Surrogate-model predictions

When the hexagonal MoS2 (0001)/B3 AlSb (111)B interface is calculated with surrogate r2SCAN+rVV10, the W_sep is 0.3 J/m2. We ran surrogate r2SCAN+rVV10 on I4/mmm Ba3In2O6(001) on P63/mmc SrCuAs(10-10) and found that its W_sep is 1 J/m2.